Surrogate-model predictions (not simulated directly):

Crystal; Functional; Remark; Predicted optical band gap (Tauc) [eV]
amorphous In12S12Ga7Te69; ML-r2SCAN with HSE06's shift; "a learned potential made the glass; this method failed a lab check"; 0.7
amorphous La0.74Nb0.26O1.76; ML-r2SCAN with HSE06's shift; "a learned potential made the glass; this method failed a lab check"; 4.7
amorphous Sn0.61W0.17Zr0.15In0.07O2.135; ML-r2SCAN with HSE06's shift; "a learned potential made the glass; this method failed a lab check"; 3.5
amorphous Pt49Si29Hf22 oxide; ML-r2SCAN with HSE06's shift; "a learned potential made the glass; this method failed a lab check"; 4.0